Neural-network predictions for possibly hypothetical materials (not first-principles results).

crystal, method, remark, n-type barrier height [eV]
TaN(100) contact to InSe monolayer, ML-r2SCAN+rVV10 with HSE06 band edges, this method failed a lab check, 0.6
monolayer MoSi2N4 on Ru(11-20), ML-r2SCAN+rVV10 with HSE06 band edges, this method failed a lab check, 0.1